Neural-network predictions for real and hypothetical materials:

Task: estimate the ML-r²SCAN+rVV10 with HSE06 band edges result for Li replacing Ca in CaZnTe2 (I-42d) (in the growth limit that most favours this defect) (remark: further charges may be stable).
Answer: formation energy with the Fermi level at midgap -0.18 eV